Estimates, from a fitted model

Columns: ML-estimated band gap energy [eV]; ML-estimated thermal conductivity k [W/(m K)]; ML-estimated characteristic Debye temperature [K]; ML-estimated heat of formation [eV/atom]
Mg2Ta4WO15 3.91 3.06 470 -2.96
ZnCu2SnS1.42Se2.58 [#82] 1.15 3.07 260 -0.53
BaSr2WS6 2.01 0.80 220 -1.67
CuIn0.53Al0.47Se2 1.61 2.62 240 -0.65
KMgPO4 7.43 2.14 470 -2.87
AlZn4.1Sn1.9S8 2.44 1.24 280 -0.87
Bi0.49Pr0.49Sb0.81Te1.21 0.16 0.77 170 -0.74
Al0.12Ga0.38In0.5P0.3As0.7 1.35 4.19 300 -0.40
Na2Li6In8Si3S22 3.44 1.56 260 -1.04
CsGaBr4S12 2.39 1.00 160 -0.40
ordered Zn0.5Hg0.5S 1.71 1.43 220 -0.59
ZnPdN2 0.94 22.0 410 0.08
Al0.25Ga0.75Cl3 [#12] 5.80 1.24 150 -1.50
CuGa2O4 2.66 6.2 520 -1.85
Tl8Sb21As19Pb3.6Sr0.4S68 1.65 0.58 190 -0.30
LiGe2.82Ta0.18P3 1.49 4.23 350 -0.28